Machine-learning estimates, not calculations

Crystal, System, Functional, Remark, Transition level above valence band (+2/+1) [eV]
θ-aluminum oxide, tantalum-nickel pair (Ta_{Al}–Ni_{i}), estimated DFT-HSE06, shallow levels aren't counted, 3.87